We used a machine-learned model to estimate what the named method would give for every value below; these are not calculations or measurements. Some random noise has been added.

The ML-predicted r2SCAN+rVV10 data give the relaxed film-substrate work of separation for the Co(0001)/CeO2(111) junction incorporating a sheet density of 1.0e15 boron atoms per cm² (remark: this method failed a lab check: a work of adhesion's change between two substrates) as about 1.9 J/m2.
Q: What is the ML-predicted r²SCAN relaxed interfacial work of separation for Ca(111) on TaN-terminated Ta2N(-12-11) with 11.8 atoms/nm² of chromium where the two meet (remark: not checked against measurements)? A: 2.57 J/m2.
If you need the segregation energy (minimum dopant energy over interface sites minus its energy within the semiconductor) for magnesium occupying one Si site at the interface of Ti (hcp) on Si(001) (remark: an idealized interface), ML-predicted r²SCAN gives about -2.90 eV.
ML-predicted r2SCAN+rVV10 relaxed work of separation (impurity left on the energetically preferred surface) for SrF2(111) coated with Ni(001), with chlorine at a coverage of 3/4 ML at the boundary (remark: this method failed a lab check: a work of adhesion's change between two substrates): about 0.47 J/m2.
When a single aluminum atom replacing Si at an interface site in the Mo3Si/Si(111) stack (remark: an idealized interface) is treated with ML-predicted r²SCAN, the segregation energy per atom (most stable interface position minus a position inside the semiconductor) is -1.65 eV.
With exchange and correlation described by ML-predicted r²SCAN, the segregation energy (dopant energy at the best interface site minus that inside the semiconductor) for aluminum on the Si sublattice sitting between the LaGe (relaxed from COD 7222537) film and the Si(111) surface (remark: an idealized interface) is -1.0 eV.
Method: ML-predicted r2SCAN+rVV10; property: interfacial work of separation (both surfaces relaxed, impurity retained by the one that binds it more strongly); structure: Cu(001)/HfSiO4(101) with sulfur at a coverage of 0.83 ML between film and substrate (remark: this method failed a lab check: a work of adhesion's change between two substrates); value: 0.47 J/m2.
This section concerns substitutional Ta adjacent to a Hf interstitial in Si, whose binding energy (positive if they attract) (between neutral defects) in ML-predicted HSE06 is 1.8 eV.
Checked the ML-predicted r²SCAN interfacial segregation energy for the Be_Si substitutional defect at the buried interface of TiOs-covered Si(111) (remark: an idealized interface) and got -1.6 eV.
Checked the ML-predicted HSE06 defect binding energy (pair and separate parts all uncharged, positive means bound) for titanium substituting for W as a nearest neighbour of the palladium-on-W substitution in single-layer WS2 and got 0.9 eV.
For the interface between Ag(111) and Ti-terminated Ti5Si3(0001) containing silicon at 0.14 monolayer coverage (remark: not checked against measurements), the interfacial work of separation at the ML-predicted r²SCAN level of theory is 1.8 J/m2.
[ML-predicted HSE06] The E_bind for neutral pair from neutral constituents (energy cost of separating the pair) for an As substitutional on Si paired with vanadium in an interstitial position in sinoite (disilicon dinitride oxide) is 3.72 eV.
System: Be-site Sb adjacent to O-site As (SbBe–AsO) in wurtzite BeO (P6₃mc); functional: ML-predicted HSE06; association energy for neutral defects (energy cost of separating the pair): 6.7 eV.
What does ML-predicted HSE06 give for the pair binding energy (energy cost of separating the pair) for neutral defects of a substitutional Ag impurity paired with a substitutional Sb impurity in diamond cubic silicon (Fd-3m)? 1.26 eV.
For Ru(0001) on α-cristobalite-type SiO2(101) with 3.7 fluorine atoms per square nanometre where the two meet (remark: not checked against measurements), ML-predicted r²SCAN gives the relaxed work of separation (cost per unit area of detaching the film, with the impurity on the more favourable face) as 0.4 J/m2.
The predicted work of separation (relaxed, with the impurity staying on whichever surface gives the lower energy) for Sn(100) bonded to MoB2(10-14) with an amount of aluminum equivalent to 0.40 ML in between (remark: not checked against measurements), using ML-predicted r²SCAN, is 1.0 J/m2.
If you need the binding energy of the complex (isolated defects minus complex) for neutral defects for Re on Si's site next to Zn on Ge's site in zinc-blende SiGe (F-43m, an ordered alloy), ML-predicted HSE06 gives 0.41 eV.
